Estimated by a model fitted to DFT

Within ML-estimated HSE06, the nearest-neighbour pair of substitutional C on the S site and a single Ga atom replacing S in bulk 2H-MoS2 is found to have a binding energy (positive if they attract) (C_S(0) + Ga_S(+1) → C_S–Ga_S(+1)) of 1.2 eV. A single Be interstitial paired with the Pt_C substitutional defect at nearest-neighbour distance in diamond was studied in ML-estimated HSE06, where its binding energy (positive if they attract) (Fermi level at the conduction band's bottom) equals 2.24 eV. Within surrogate HSE06, a complex of a single C interstitial and a vacant O site at nearest-neighbour separation in tetragonal SrTiO3 (space group I4/mcm) is found to have a binding energy (attraction positive) for v_O(+2) + C_i(-1) → v_O–C_i(+1) of 0.86 eV. Within ML-HSE06, indium at a silicon site paired with a zinc atom occupying a germanium site in SiGe, ordered as zinc blende (the real alloy is random) is found to have a binding energy for all-neutral constituents of 0 eV. A complex of an arsenic atom occupying a hafnium site and calcium substituting for hafnium in monoclinic HfO2 was studied in surrogate HSE06, where its binding energy (positive if they attract) (As_Hf(-3) + Ca_Hf(-2) → As_Hf–Ca_Hf(-5)) equals -0.94 eV. Within ML-estimated HSE06, In on the Ga sublattice directly beside H at an interstitial site in zinc-blende GaP (space group F-43m) is found to have a binding energy for In_Ga(0) + H_i(+1) → In_Ga–H_i(+1) of 0.09 eV. Within surrogate HSE06, a nearest-neighbor pair of interstitial H and a B_Zn substitution in InGaZnO4 (space group P2/m) (an ordered alloy) is found to have a binding energy of the complex formed via B_Zn(+1) + H_i(+1) → B_Zn–H_i(+2) of 0.19 eV. A complex of iron in place of one yttrium atom and a hydrogen interstitial in bixbyite Y2O3 was studied in ML-predicted HSE06, where its complex binding energy for total charge 0 equals 0.93 eV.